According to ML-r2SCAN, Ce9Mn3Pd4C14 (space group P-1) has a modulus of the electron spin polarization P(EF) of 1.8 %.
At the ML-r2SCAN level, HgMoO3 (space group Imm2) shows a modulus of the electron spin polarization P(EF) of 7.1 %.
At the ML-r2SCAN level, Mn4Ir8Si2BiSe (space group P4/mmm) shows a modulus of the electron spin polarization P(EF) of 2.1 %.
At the ML-r2SCAN level, Mn2FeSi6 (space group Pmmm) shows a modulus of the electron spin polarization P(EF) of 7.4 %.